Estimated by a model fitted to DFT

Calculations on a P-4m2 InGaAs₂(100) [zincblende (110)]/Cmcm NaAlF₄(010) junction with ML-r2SCAN+rVV10 yield a work of interfacial separation of 0.21 J m⁻².